Estimated by a model fitted to DFT

[ML-r2SCAN+rVV10] trigonal Ti6O(0001) on top of cubic CuI(111)B (remark: this method failed a lab check: work of separation): work of separation = 2.09 J/m²
[ML-r2SCAN+rVV10] hexagonal Ru(0001) on top of hexagonal NbN(10-10): work of separation = 2.92 J/m²
[ML-r2SCAN+rVV10] rhombohedral Sr3P2O8(0001) on top of trigonal CaMg2Sb2(0001): work of separation = 0.76 J/m²
[ML-r2SCAN+rVV10] tetragonal ZnCN2(110) on top of hexagonal GaN(10-10): work of separation = 1.02 J/m²
[ML-r2SCAN+rVV10] cubic Co2MnGa(110) on top of cubic TiNiSn(110) (remark: this method failed a lab check: work of separation): work of separation = 4.29 J/m²
[ML-r2SCAN+rVV10] monoclinic Pt5Se4(001) on top of tetragonal FePt(101): work of separation = 1.95 J/m²
[ML-r2SCAN+rVV10] Im-3m Cr(100) on Im-3m K(100): work of separation = 0.63 J/m²
[ML-r2SCAN+rVV10] P63/mmc AgCoO2(0001) on R-3c AlF3(01-12): work of separation = 0.42 J/m²
[ML-r2SCAN+rVV10] Pbcn FeAl3Si2(110) on C2/c CaGa4O7(100) (remark: this method failed a lab check: work of separation): work of separation = 2.01 J/m²
[ML-r2SCAN+rVV10] β′-NbRu(110) on top of tetragonal BaO2(110) (remark: this method failed a lab check: work of separation): work of separation = 3.86 J/m²
[ML-r2SCAN+rVV10] hexagonal Ru(10-10) on top of orthorhombic KAuO2(010) (remark: this method failed a lab check: work of separation): work of separation = 0.51 J/m²
[ML-r2SCAN+rVV10] cubic TiPtGe(100) on top of rocksaline MgMoN2(10-12): work of separation = 2.57 J/m²
[ML-r2SCAN+rVV10] Fm-3m ZrC(100) on P4/mmm TiAl(101): work of separation = 2.57 J/m²
[ML-r2SCAN+rVV10] trigonal Sb2Te(0001) on top of orthorhombic FeB(001): work of separation = 1.25 J/m²
[ML-r2SCAN+rVV10] I4/mmm Mn2Au(110) on I4/mcm Co2B(211): work of separation = 3.36 J/m²
[ML-r2SCAN+rVV10] hexagonal Tm(10-11) on top of orthorhombic MoP2(010): work of separation = 3.56 J/m²
[ML-r2SCAN+rVV10] cubic TiN(100) on top of α-MoB(001): work of separation = 3.78 J/m²
[ML-r2SCAN+rVV10] Fm-3m Ir(111) on F-43m CuI(110) (remark: this method failed a lab check: work of separation): work of separation = 1.37 J/m²
[ML-r2SCAN+rVV10] Pm-3m YB6(111) on Im-3m Na(100): work of separation = 0.78 J/m²
[ML-r2SCAN+rVV10] β-BeO2H2(001) on top of rhombohedral YOF(0001): work of separation = 0.64 J/m²
[ML-r2SCAN+rVV10] P63/mmc Ta4AlC3(0001) on R-3c Al2O3(0001) (remark: this method failed a lab check: work of separation): work of separation = 1.39 J/m²
[ML-r2SCAN+rVV10] orthorhombic BaH2(100) on top of tetragonal Zn3P2(001): work of separation = 1.03 J/m²
[ML-r2SCAN+rVV10] Cmcm TiSi2(021) on Fm-3m Au(110): work of separation = 2.63 J/m²
[ML-r2SCAN+rVV10] tetragonal Mo5Ge3(110) on top of orthorhombic Rh2O3(001) (remark: this method failed a lab check: work of separation): work of separation = 3.96 J/m²
[ML-r2SCAN+rVV10] Pm-3m Ni3Si(100) on Fm-3m Rh2P(111): work of separation = 3.63 J/m²
[ML-r2SCAN+rVV10] R-3m As(0001) on Fm-3m Ag(111): work of separation = 1.02 J/m²
[ML-r2SCAN+rVV10] Cmcm YGe3(021) on P63/mmc V2AlC(0001): work of separation = 3.74 J/m²
[ML-r2SCAN+rVV10] tetragonal TiAl3(112) on top of CsCl-type NdZn(100): work of separation = 2.59 J/m²
[ML-r2SCAN+rVV10] triclinic HfZrO4(001) [baddeleyite (001)] on top of cubic Rb2TeCl6(100): work of separation = 0.38 J/m²
[ML-r2SCAN+rVV10] tetragonal SrMoO4(001) on top of tetragonal AgLaOS(001): work of separation = 0.57 J/m²
[ML-r2SCAN+rVV10] cubic AcH2(110) on top of trigonal CaCd2Sb2(0001) (remark: this method failed a lab check: work of separation): work of separation = 1.21 J/m²
[ML-r2SCAN+rVV10] Fm-3m Ir2P(111) on Pm-3n V3Si(100): work of separation = 4.8 J/m²